A fitted model's guesses for possibly hypothetical materials (not simulated directly).

ML-DFT-r2SCAN gives ZrGaFeO5 (space group Ccc2) an E(lowest non-FM order) − E(FM) of -138 meV per magnetic atom.